ML estimates for real and hypothetical materials:

cubic hafnium pyrovanadate (HfV2O7) (Pa-3, #205), (100)-oriented surface by an ML model of the study of adsorption in HSE06 (starting from r2SCAN's structures) -> OH adsorption energy (HSE06) 2.06 eV
TlAuBr2Cl (I4/mmm) by ML-r2SCAN+rVV10 -> formation enthalpy -0.60 eV per atom
Rb2Se3 (110)/Ba3W2O9 (11-23) interface by ML-r2SCAN+rVV10 with HSE06 band edges -> ΔE_v (Rb2Se3 relative to Ba3W2O9) 2.53 eV
ZnCrO4 (P21/c) by ML-DFT (r2SCAN) -> modulus of rigidity 27.2 GPa
Zr4C3N (R-3m) by ML-r2SCAN+rVV10 -> formation enthalpy -1.33 eV per atom
Sr7MnTaW7O32 (P1) by ML-r2SCAN+U -> CBM effective mass 14.9 m0
Sr2MnO3 (Immm) by ML-DFT (r2SCAN) -> modulus of rigidity 58 GPa
CaFe2O4-type strontium yttrium oxide, indium atom occupying a strontium lattice site, in the growth that favours it most by ML-r2SCAN with HSE06 band edges (remark: further charges may be stable) -> midgap formation energy 0.94 eV
monoclinic Tl48Sn3As (Pm, #6) by ML-DFT (r2SCAN) -> resistivity ρ at 300 K 101 uOhm cm
film of Sr (111) on VB (111) (CrB structure) by ML-r2SCAN+rVV10 (remark: this method failed a lab check) -> ideal work of separation 2.09 J/m²
cubic calcium (Ca) (Im-3m, #229), dilute limit of Ru doping by ML-DFT (r2SCAN) -> solution energy E_sol (elemental solute reference) 0.87 eV
SrV2O6 (001) contacted by Al (110) by ML-r2SCAN+rVV10 with HSE06 band edges (remark: this method failed a lab check) -> n-SBH 0.50 eV
orthorhombic Ag3TaS4 (Pmn21, #31) by ML-DFT (r2SCAN) -> hole effective mass m_h* 1.30 m0
Ge2SeS (P3m1) by ML-hybrid DFT (HSE06) -> estimated VBM–CBM gap 0.88 eV
rhombohedral Ca3SnCl8 (R-3m, #166) by ML-r2SCAN+rVV10 -> hole effective mass m_h* 2.04 m0
orthorhombic PaMn (Cmcm, #63) by ML-DFT (r2SCAN) -> modulus of rigidity 36.1 GPa
rhombohedral Zr2Co3Ni (R-3m, #166) by ML-DFT (r2SCAN) -> plasma frequency 3.23 eV
hexagonal SnRhZn (20-23) surface (P-6m2, #187) by ML-DFT (PBEsol) -> surface formation energy 1.18 J/m²
orthorhombic phosphorus pentoxide (P2O5) (P212121, #19), nitrogen atom occupying an oxygen lattice site by ML-r2SCAN with HSE06 band edges (remark: further charges may be stable) -> (+1/0) donor level above the valence band 0.49 eV
CaBe3Te4 (P-43m), Li on Ca's site, in the growth that favours it most by ML-r2SCAN with HSE06 band edges (remark: further charges may be stable) -> midgap formation energy -0.48 eV
Ti3Al (10-10)/Re (0001) by ML-r2SCAN+rVV10 (remark: this method failed a lab check) -> ideal work of separation 4.94 J/m²
triclinic Ba8RhZr7Te24 (02-1) surface (P-1, #2) by ML-DFT (r2SCAN) -> ionization energy 4.66 eV
orthorhombic Ac2TbHf6Co17 (Immm, #71) by ML-DFT (r2SCAN) -> incompressibility 123 GPa
monoclinic Sr2Zn3Ga (Cm, #8) by ML-DFT (r2SCAN) -> estimated VBM–CBM gap 0.00 eV
HfNi gate on HfO2 by ML-DFT (r2SCAN) (remark: a learned potential made the glass) -> unrelaxed W_sep 3.53 J/m²
Pt3Sn(111) on CaTiO3(001) (orthorhombic perovskite structure) by ML-r2SCAN+rVV10 with HSE06 band edges -> n-SBH 0.63 eV
monolayer antimonene on TaN(100) by ML-r2SCAN+rVV10 -> unrelaxed work of adhesion 2.28 J/m²
W (Im-3m), dilute Sn solute by ML-DFT (r2SCAN) -> solution energy E_sol (elemental solute reference) 1.84 eV
Pm-3m LiTl(100) on Pbca PdS2(001) by ML-r2SCAN+rVV10 with HSE06 band edges (remark: this method failed a lab check) -> n-SBH 0.27 eV
trigonal PdRhIrO6 (P-31c, #163) by ML-hybrid DFT (HSE06) -> estimated VBM–CBM gap 0.00 eV
tetragonal ordered Zr0.75Ti0.25 (P42/n, #86), neutral titanium vacancy, Ti-rich by ML-DFT (r2SCAN) -> formation energy E_f 2.05 eV
AgMg2BTe4 (I-42m) by ML-r2SCAN and r2SCAN+rVV10 -> static dielectric constant 8.8